Machine-learning estimates, not calculations

Compound  Functional  Work of separation [J m-2]
antifluorite Na2Te(110) grown on tetragonal BaTiO3(110)  estimated r2SCAN+rVV10  0.9
C15 NdPt2(110) grown on β-Mo2N(100)  estimated r2SCAN+rVV10  3.1